Estimated by a model fitted to DFT

We ran ML-estimated r2SCAN+rVV10 on a tetragonal WB (001)/cotunnite-type BaH2 (100) stack (remark: this method failed a lab check: work of separation) and found that its W_sep is 2 J/m^2.

We ran ML-estimated r2SCAN+rVV10 on I-4 ZnGa2Se4(100) on Pa-3 RuS2(100) and found that its W_sep is 0.7 J/m^2.

We ran ML-estimated r2SCAN+rVV10 on a cubic Pd3Sn (111)/cubic CaS (100) stack (remark: this method failed a lab check: work of separation) and found that its W_sep is 0.9 J/m^2.

When a trigonal CuScS2 (11-20)/cubic antiperovskite Na3OCl (100) stack is calculated with ML-estimated r2SCAN+rVV10, the W_sep is 1.8 J/m^2.